{"formula": "monoclinic C11F14ClN3O", "sg": "P2_1", "xc": "ML-r²SCAN+rVV10", "ΔEf [eV atom⁻¹]": -1.0}